Calculated results with some random noise added

We ran approximate HSE06 on a nearest-neighbor pair of interstitial O and a Zr_Y substitution in cubic Y2O3 and found that its E_C − ε(-1/-2) is -0.26 eV.